Predictions of a model fitted to DFT for real and hypothetical materials (not calculations):

With ML-HSE06 with spin-orbit coupling where it matters, over all directions, we obtain for silver lanthanum selenide (AgLaSe$_{2}$) (space group I$\bar{4}$2d) an electron effective mass of 0.69 mₑ.
With ML-r²SCAN, we obtain for scandium hafnium sulfide (Sc$_{2}$HfS$_{5}$) (space group Pnma) an electron effective mass of 1.06 mₑ.
With ML-r²SCAN, we obtain for CuKSiAsO$_{6}$ (space group P$\bar{1}$) an electron effective mass of 27.1 mₑ.
Calculations on C$_{14}$H$_{16}$MnN$_{2}$O$_{6}$ (space group P2$_{1}$/c) with ML-r2SCAN+rVV10 yield an electron effective mass of 6.5 mₑ.
With ML-r2SCAN+rVV10, we obtain for NiP$_{4}$F$_{12}$ (space group I$\bar{4}$3m) an electron effective mass of 6.4 mₑ.
With ML-r²SCAN, we obtain for MgBa$_{2}$O$_{2}$I$_{2}$ (space group I4/mmm) an electron effective mass of 0.48 mₑ.
Calculations on TlReO4 (space group Pbcn) with ML-r2SCAN+rVV10 yield an electron effective mass of 2.9 mₑ.
With ML-r2SCAN+rVV10, we obtain for barium calcium lead selenide (BaCa$_{2}$PbSe$_{4}$) (space group P2/m) an electron effective mass of 0.43 mₑ.
With ML-r2SCAN+rVV10, we obtain for Na4Y3Zr2Tl3S12 (space group P-1) an electron effective mass of 1.10 mₑ.
Calculations on C$_{6}$H$_{8}$Cu$_{2}$I$_{2}$N$_{2}$ (space group P2/c) with ML-r2SCAN+rVV10 yield an electron effective mass of 4.4 mₑ.
With ML-r2SCAN+rVV10, we obtain for CoGaCl4 (space group P-1) an electron effective mass of 20.2 mₑ.
Calculations on CdGaCu2MoPtO10 (space group P21/c) with ML-r2SCAN, without spin-orbit coupling, over all directions yield an electron effective mass of 4.2 mₑ.
With ML-r2SCAN+rVV10, we obtain for C$_{7}$H$_{8}$N$_{2}$O$_{2}$ (space group P$\bar{1}$) an electron effective mass of 5.2 mₑ.
Calculations on lithium palladium rhodium oxide (Li$_{3}$PdRh$_{3}$O$_{8}$) (space group R$\bar{3}$m) with ML-r²SCAN yield an electron effective mass of 1.16 mₑ.
With ML-r2SCAN+U, we obtain for vanadium molybdenum fluoride (VMoF$_{8}$) (space group C2/m) an electron effective mass of 9.1 mₑ.
Calculations on Sr2Y2Se5 (space group C2/m) with ML-r2SCAN+rVV10 yield an electron effective mass of 0.51 mₑ.
Calculations on HfTe$_{7}$Se$_{8}$O$_{32}$ (space group P1) with ML-r²SCAN yield an electron effective mass of 2.75 mₑ.
Calculations on AlSc$_{2}$La$_{4}$Na$_{3}$Se$_{12}$ (space group C2/m) with ML-r²SCAN yield an electron effective mass of 0.77 mₑ.
Calculations on Ag$_{5}$Na$_{6}$K$_{4}$Br$_{6}$Cl$_{9}$ (space group P$\bar{3}$m1) with ML-r²SCAN yield an electron effective mass of 0.46 mₑ.
Calculations on lutetium gallium oxide (Lu$_{3}$GaO$_{6}$) (space group Ia$\bar{3}$) with ML-r2SCAN+U yield an electron effective mass of 0.40 mₑ.
Calculations on rubidium sodium plutonium selenide (Rb$_{2}$Na$_{2}$PuSe$_{4}$) (space group C2) with ML-r2SCAN+rVV10 yield an electron effective mass of 12.3 mₑ.
With ML-r²SCAN, we obtain for Sc$_{7}$Bi$_{7}$LaSbO$_{24}$ (space group P$\bar{1}$) an electron effective mass of 0.86 mₑ.
With ML-r²SCAN, we obtain for rubidium strontium hafnium fluoride (RbSrHfF$_{7}$) (space group P1) an electron effective mass of 0.64 mₑ.
Calculations on In$_{4}$Sb$_{2}$S$_{9}$ (space group P$\bar{3}$c1) with ML-r2SCAN+rVV10 yield an electron effective mass of 0.51 mₑ.